Q: What does ML-r2SCAN give for Sn2CuZn2HfO9 [P-1]?
A: The electron band mass is 5.6 m_0.

Task: estimate the ML-r2SCAN+rVV10 result for NaTl2SbCl8 [P2/m].
Answer: electron band mass 1.32 m_0

Q: What does ML-r2SCAN+U give for Ca2La3FeSbMo3O15 [P4/n]?
A: The electron band mass is 5.1 m_0.

Task: estimate the ML-r2SCAN+rVV10 result for Mg3Y2Sb2Se3 [Imm2].
Answer: electron band mass 0.41 m_0

Q: What does ML-r2SCAN+rVV10 give for ZrNa2Cl6 [Fm-3m]?
A: The electron band mass is 2.63 m_0.

Task: estimate the ML-r2SCAN result for KSbTeSe [P2_1/m].
Answer: electron band mass 0.256 m_0

Task: estimate the ML-r2SCAN result for GaMgBO4 [Imma].
Answer: electron band mass 0.41 m_0

Task: estimate the ML-r2SCAN result for CuCa3O4 [Pmmm].
Answer: electron band mass 1.75 m_0

Task: estimate the ML-r2SCAN+rVV10 result for Ba2BiO2SI [P21/m].
Answer: electron band mass 0.92 m_0

Q: What does ML-r2SCAN give for CaGaF5·2H2O [Imma]?
A: The electron band mass is 0.56 m_0.

Q: What does ML-r2SCAN+rVV10 give for Si3H9AtN6O [P2_1]?
A: The electron band mass is 0.46 m_0.

Q: What does ML-r2SCAN+U give for Ca3Zn2O8 [P6_3mc]?
A: The electron band mass is 1.04 m_0.

Task: estimate the ML-r2SCAN+rVV10 result for C6H8Cu2I2O2 [P-1].
Answer: electron band mass 3.2 m_0

Task: estimate the ML-r2SCAN result for CuNa6F8 [I4/mmm].
Answer: electron band mass 17.5 m_0

Task: estimate the ML-r2SCAN+rVV10 result for SnMnNa2Se4 [I-42m].
Answer: electron band mass 0.50 m_0

Task: estimate the ML-r2SCAN result for HfY2Ce2I2O7 [P-1].
Answer: electron band mass 3.9 m_0

Task: estimate the ML-HSE06 with spin-orbit coupling where it matters result for BiSbO2S [P21/m].
Answer: electron band mass 0.44 m_0

Q: What does ML-r2SCAN+rVV10 give for Sn2K2CsBr7 [Imm2]?
A: The electron band mass is 0.30 m_0.

Q: What does ML-r2SCAN+rVV10 give for Sr4Sb2O [I4mm]?
A: The electron band mass is 0.29 m_0.

Task: estimate the ML-r2SCAN+rVV10 result for KAsSe2 [Cc].
Answer: electron band mass 0.77 m_0

Task: estimate the ML-r2SCAN result for CdZn4Se5 [P3m1].
Answer: electron band mass 0.129 m_0

Task: estimate the ML-r2SCAN+rVV10 result for AlGaNiTe4 [P4/nbm].
Answer: electron band mass 0.55 m_0

Q: What does ML-r2SCAN+rVV10 give for C10H10F2O6 [P-1]?
A: The electron band mass is 5.9 m_0.

Task: estimate the ML-r2SCAN+rVV10 result for CaSrLi2Sb2 [Cc].
Answer: electron band mass 0.49 m_0